Estimated by a model fitted to DFT

Task: estimate the surrogate HSE06 result for the Ag_Al–Hf_La pair in rhombohedral LaAlO3.
Answer: binding energy (positive if they attract) (Ag_Al(-2) + Hf_La(+1) → Ag_Al–Hf_La(-1)) 0.68 eV

Task: estimate the ML-estimated HSE06 result for the V_O–Be_i pair in cubic Sc2O3 (remark: shallow levels aren't counted).
Answer: transition level above valence band (+4/+2) 2.71 eV

Task: estimate the ML-estimated r²SCAN result for diffusion of Ir-site Li via Ir vacancies in Ir in Fm-3m (fcc).
Answer: migration barrier 2.04 eV

Q: What does ML-predicted HSE06 give for the As_Ga–Li_i pair in alpha-GaN?
A: The binding energy (positive if they attract) (As_Ga(+2) + Li_i(+1) → As_Ga–Li_i(+3)) is -0.94 eV.

Task: estimate the ML-HSE06 result for the C_i–Na_i pair in α-quartz GeO2.
Answer: binding energy (positive if they attract) (C_i(0) + Na_i(+1) → C_i–Na_i(+1)) 0.76 eV

Task: estimate the ML-predicted HSE06 result for the Na_In–Si_In pair in c-In2O3.
Answer: binding energy (positive if they attract) (Na_In(0) + Si_In(+1) → Na_In–Si_In(+1)) 1.1 eV

Task: estimate the ML-HSE06 result for the Cl_C–Cl_C pair in 4H-SiC (remark: shallow levels aren't counted).
Answer: transition level above valence band (+1/0) 2.39 eV

Task: estimate the ML-estimated HSE06 result for the C_O–Re_Zr pair in monoclinic ZrO2.
Answer: binding energy (positive if they attract) (Fermi level at mid-gap) 1.18 eV